Estimates for ideal, clean interfaces

Task: estimate the surrogate r²SCAN+rVV10 result for cubic Cu₂O(110) deposited on rhombohedral PrAlO₃(101̄4).
Answer: work of interfacial separation 1.23 J/m²

Q: What does surrogate r²SCAN+rVV10 give for orthorhombic LaRh(010) deposited on cubic Th(100)?
A: The work of interfacial separation is 2.04 J/m².

Task: estimate the surrogate r²SCAN+rVV10 result for cubic PtP₂(110) deposited on cubic Co₃O₄(110).
Answer: work of interfacial separation 2.22 J/m²

Q: What does surrogate r²SCAN+rVV10 give for cubic TmAu(110) deposited on orthorhombic BaPbO₃(121) (remark: this method failed a lab check: work of separation)?
A: The work of interfacial separation is 3.55 J/m².

Task: estimate the surrogate r²SCAN+rVV10 result for monoclinic Ni₃Sn₄(100) deposited on cubic MgS(100) (remark: this method failed a lab check: work of separation).
Answer: work of interfacial separation 1.09 J/m²

Q: What does surrogate r²SCAN+rVV10 give for hexagonal Dy(101̄1) deposited on tetragonal HfO₂(101) (remark: this method failed a lab check: work of separation)?
A: The work of interfacial separation is 2.18 J/m².

Q: What does surrogate r²SCAN+rVV10 give for I41md NbAs(001) on P42/mnm MgH2(100) (remark: this method failed a lab check: work of separation)?
A: The work of interfacial separation is 2.4 J/m².

Q: What does surrogate r²SCAN+rVV10 give for cubic PrMg(100) deposited on cubic VN(100)?
A: The work of interfacial separation is 2.23 J/m².